H17C13Br3O4 (Pnma)
functional: ML-rev-vdW-DF2
predicted band gap: 2.89 eV